Properties predicted by machine learning (not calculations).

We ran ML-r2SCAN on a Ca3Ir gate on a-ZrO2, interfacial oxygen 2 nm⁻² (remark: a learned potential made the glass; this method failed a lab check) and found that its effective metal work function is 3.5 eV.